Compound  Space group  Theory  Result
monoclinic IrNa3O4  Cm  ML-r²SCAN  largest atomic moment 0.73 μB
monoclinic PdLi2K2O4  C2/m  ML-r²SCAN  volume 12.3 Å³/atom
CaNiGa2  Cmcm  ML-r²SCAN  longitudinal sound speed 4.63 km/s
trigonal ZrTiSe2  P-3m1  ML-r2SCAN+rVV10  interband ε2 (1.5 eV) 20.0